1. In0.625Al0.0625Ga0.3125As–ZnSTe (Te content 75%) heterointerface on In0.625Al0.375P(001): ML-HSE06 + SOC (remark: this method failed a lab check) conduction band discontinuity ΔEc (positive if higher in ZnS0.25Te0.75) 0.99 eV
2. La0.5Bi0.5LuO3–Sr0.5Pb0.5ZrO3 heterointerface on LaScO3(001): an ML model of a dielectric-dependent hybrid + SOC (remark: this method failed a lab check) conduction band discontinuity ΔEc (positive if higher in Sr0.5Pb0.5ZrO3) 0.25 eV
3. amorphous Fe75Ta5W4B16 (at.%): ML-r2SCAN (remark: a learned potential made the glass; the modulus is about 15% above a fully relaxed glass's) modulus of elasticity in tension 168 GPa
4. Mg5Ag2Sb4(110) slab (Cmm2), from the bulk band edges: ML-r²SCAN+rVV10 VBM depth below vacuum 4.42 eV
5. Nb4AlFe3 (P63/mmc): ML-r2SCAN electron-phonon resistivity at 300 K 109 μΩ-cm
6. FrTaB2O6 (Pmn21), (010) surface, from the bulk band edges: ML-HSE06 VBM depth below vacuum 6.81 eV
7. VOF(111) slab (Fdd2): ML-r2SCAN VBM depth below vacuum 4.60 eV
8. SrSc2F8 (C2/m): ML-r2SCAN effective mass of electrons 5.9 m_e